# Properties predicted by machine learning

When Mn42 P15 Te21 Tl1 (Cmme) is calculated with ML-r²SCAN+rVV10 (remark: without LO-TO splitting), the highest-frequency Γ mode without LO–TO splitting is 407 cm⁻¹.